Estimated by a model fitted to DFT

- monoclinic ZrO2, C substituting for O with Cr at an interstitial site as its nearest neighbour: estimated HSE06 (remark: shallow levels aren't counted) transition level for +1/0 relative to the VBM 2.8 eV
- crystalline InGaZnO4, with Ga and Zn ordered in rows, Re in interstitial configuration carrying total charge +3: ML-predicted r2SCAN migration barrier 1.52 eV
- rock-salt MgO, In occupying one Mg site directly beside the Te_O substitutional defect: ML-estimated HSE06 (remark: shallow levels aren't counted) ε(+1/0) measured down from the conduction band edge 0.6 eV
- Si-I, extra Cl atom between lattice sites and B at a site normally held by Si on neighbouring sites: estimated HSE06 stabilization energy of the pair in B_Si(-1) + Cl_i(+1) → B_Si–Cl_i(0) 0.77 eV
- wurtzite GaN, 1NN complex of substitutional Te on the N site with the Be_i defect: surrogate HSE06 defect-pair binding energy for Te_N(+1) + Be_i(+2) + 2 e⁻ → Te_N–Be_i(+1) -0.11 eV
- cubic diamond (C), nearest-neighbor pair of interstitial Cr and substitutional P on the C sublattice: surrogate HSE06 binding energy (positive if they attract) (between neutral defects) 2.56 eV
- hexagonal BN, Mo_B-O_N complex: ML-HSE06 binding energy (positive if they attract) (Mo_B(-1) + O_N(-1) → Mo_B–O_N(-2)) 3.14 eV
- wurtzite AlN, Be_Al-C_i pair: ML-HSE06 (remark: shallow levels aren't counted) depth of the 0/-1 level below the CBM 2.36 eV
- hexagonal La2O3, complex of Cl replacing an O atom and Si on the La site: ML-predicted HSE06 E_B (neutral) 1.43 eV
- Hf0.5Zr0.5O2 in hafnia's polar orthorhombic form, with Hf and Zr in alternate (001) planes, vacancy of O next to interstitial Cr: ML-estimated HSE06 binding energy in the neutral charge state 1.2 eV
- α-quartz SiO2 (space group P3221), nearest-neighbor pair of substitutional Y on the Si sublattice and a Mg atom occupying a Si site: surrogate HSE06 (remark: shallow levels aren't counted) ε(-2/-3) referenced to the valence band edge 4.96 eV
- orthorhombic Si2N2O, Fe_i [+1]: ML-r2SCAN activation energy for migration 0.39 eV